These calculated values have been blurred a little, so none is exact

Compound & Space group & System & Theory & Result \\
\hline
wurtzite gallium mononitride & - & hydrogen–manganese complex (H_i–Mn_Ga) & approximate HSE06 hybrid DFT & association energy ((Mn_Ga–H_i)^+ from Mn_Ga^0 + H_i^+, > 0 is attractive) 0.64 eV \\
monoclinic HfO2 & P21/c & Ti on Hf's site next to interstitial Li & approximate HSE06 hybrid DFT & association energy ((Ti_Hf–Li_i)^+ from Ti_Hf^0 + Li_i^+, > 0 is attractive) 0.26 eV \\